Compound, Space group, System, Functional, Remark, Result
Si0.69Ta0.24Y0.07O1.29N0.53 glass, -, -, ML-DFT-r2SCAN, a learned potential made the glass, per-atom formation energy -2.34 eV/atom
Tm3ScO6, "Ia-3, cubic", -, ML-DFT-HSE06, 4f levels left out, estimated bandgap energy 5.48 eV
film of Cu(111) on Y2O3(110), -, -, ML-r2SCAN+rVV10 with HSE06 band edges, -, ΦBn 2.49 eV
ZrTiSb, "Pnma, orthorhombic", -, ML-DFT-r2SCAN, -, modulus of rigidity 58 GPa
LaY3S6, "P2_1/m, monoclinic", -, ML-r2SCAN+rVV10, -, estimated bandgap energy 1.37 eV
Hf0.58P0.24Al0.1Si0.08O0.81N0.84 glass, -, -, ML-r2SCAN+rVV10, a learned potential made the glass, volumetric mass density 7.26 g/cc
ZnMgSi2P4, I-4, P vacancy, ML-DD-RSH-CAM, further charges may be stable, trap level Et − Ev (-/0) 1.39 eV
Hf3Te (211) surface, "P4_2/n, tetragonal", -, ML-DFT-r2SCAN, -, work function φ 3.53 eV